Surrogate-model predictions

compound & space group & case & method & result \\
\hline
ZB gallium arsenide & - & V_As–As_Ga center & ML-predicted HSE06 & E_bind (energy cost of separating the pair) for p-type limit, E_F = E_v 0.34 eV \\
sphalerite zinc telluride & - & Si_Zn–Si_Te center & surrogate HSE06 & E_bind (energy cost of separating the pair) for (Si_Te–Si_Zn)²⁻ from Si_Te²⁻ + Si_Zn⁰ 0.68 eV \\
α-quartz silica & - & Kᵢ–Cuᵢ center & ML-HSE06 & E_bind (energy cost of separating the pair) for (Cuᵢ–Kᵢ)²⁺ from Cuᵢ⁺ + Kᵢ⁺ -0.91 eV \\
baddeleyite (zirconia) & - & S_O–Cu_Zr center & ML-predicted HSE06 & E_bind (energy cost of separating the pair) for (Cu_Zr–S_O)⁵⁺ from Cu_Zr⁻ + S_O⁶⁺ 4.21 eV \\
beta-gallium oxide & - & P_Ga–Mo_Ga center & estimated HSE06 & E_bind (energy cost of separating the pair) for (Mo_Ga–P_Ga)⁰ from Mo_Ga⁰ + P_Ga⁰ 0.24 eV \\
Si2N2O & Cmc21 & In on Si's site next to interstitial N & surrogate HSE06 & E_bind (energy cost of separating the pair) for (In_Si–Nᵢ)⁴⁻ from In_Si⁻ + Nᵢ³⁻ -1.4 eV \\
h-BN & P63/mmc & In on B's site next to O on N's site & ML-predicted HSE06 & E_bind (energy cost of separating the pair) for neutral defects 3.07 eV \\
cubic yttrium oxide & - & V_O–Ti_Y center & ML-predicted HSE06 & E_bind (energy cost of separating the pair) for (Ti_Y–V_O)²⁻ from Ti_Y⁻ + V_O⁻ 0.32 eV \\
α-alumina & - & Naᵢ–Fe_Al center & ML-estimated HSE06 & E_bind (energy cost of separating the pair) for (Fe_Al–Naᵢ)⁻ from Fe_Al²⁻ + Naᵢ⁺ 1.57 eV \\
wurtzite AlN & P63mc & vacancy of N next to interstitial Li & surrogate HSE06 & E_bind (energy cost of separating the pair) for n-type limit, E_F = E_c 2.75 eV \\
α-gallium nitride & - & Hf_Ga–Fe_Ga center & ML-estimated HSE06 & E_bind (energy cost of separating the pair) for E_F = E_v + E_g/2 0.09 eV \\
diamond cubic silicon & Fd3̄m & Oᵢ–Hf_Si center & surrogate HSE06 & E_bind (energy cost of separating the pair) for (Hf_Si–Oᵢ)⁰ from Hf_Si⁰ + Oᵢ⁰ 0.38 eV \\
monoclinic hafnium oxide & P2₁/c & Oᵢ–Feᵢ center & ML-estimated HSE06 & E_bind (energy cost of separating the pair) for (Feᵢ–Oᵢ)⁻ from Feᵢ⁺ + Oᵢ²⁻ 0.88 eV \\
romarchite (tin monoxide) & - & Ge_Sn–Cd_Sn center & ML-estimated HSE06 & E_bind (energy cost of separating the pair) for (Cd_Sn–Ge_Sn)²⁻ from Cd_Sn²⁻ + Ge_Sn⁰ 0.02 eV \\
zinc-blende SiGe & - & Zn_Si–As_Si center, ordered arrangement of the alloy atoms & estimated HSE06 & E_bind (energy cost of separating the pair) for (As_Si–Zn_Si)⁰ from As_Si⁺ + Zn_Si⁻ 0.38 eV \\
zinc-blende ZnSe & - & Ti_Zn–Nb_Zn center & estimated HSE06 & E_bind (energy cost of separating the pair) for (Nb_Zn–Ti_Zn)²⁺ from Nb_Zn⁺ + Ti_Zn⁺ -0.22 eV \\
HZO & Pc & Zr_O–Re_Zr center, ordered arrangement of the alloy atoms & ML-predicted HSE06 & E_bind (energy cost of separating the pair) for (Re_Zr–Zr_O)²⁺ from Re_Zr⁺ + Zr_O⁺ 1.92 eV \\
ceria (CeO2) & Fm-3m & interstitial Be next to interstitial N & ML-estimated HSE06 & E_bind (energy cost of separating the pair) for (Beᵢ–Nᵢ)⁵⁺ from Beᵢ²⁺ + Nᵢ³⁺ -0.26 eV \\
cubic indium oxide & - & Kᵢ–Feᵢ center & ML-predicted HSE06 & E_bind (energy cost of separating the pair) for neutral defects 0.13 eV \\
argutite (germanium dioxide) & - & Beᵢ–Se_O center & surrogate HSE06 & E_bind (energy cost of separating the pair) for neutral defects 0.14 eV \\
gallium antimonide-I & - & Mnᵢ–Be_Ga center & ML-HSE06 & E_bind (energy cost of separating the pair) for (Be_Ga–Mnᵢ)⁻ from Be_Ga⁻ + Mnᵢ⁰ 0.21 eV \\
2H-tungsten diselenide & - & La_W–C_W center & ML-estimated HSE06 & E_bind (energy cost of separating the pair) for (C_W–La_W)⁻ from C_W⁰ + La_W⁻ 1.26 eV \\
zinc-blende indium phosphide & F4̄3m & Ga_P–As_In center & ML-estimated HSE06 & E_bind (energy cost of separating the pair) for (As_In–Ga_P)⁺ from As_In⁺ + Ga_P⁰ 1.45 eV \\
zinc-blende aluminum arsenide & F4̄3m & N_As–N_As center & estimated HSE06 & E_bind (energy cost of separating the pair) for p-type limit, E_F = E_v -0.22 eV \\